| Crystal | Theory | Remark | Estimated Tauc-plot optical bandgap [eV] |
|---|---|---|---|
| Si0.8Y0.2O1.031N0.58 glass | ML-r²SCAN with HSE06's shift | a learned potential made the glass; this method failed a lab check | 4.99 |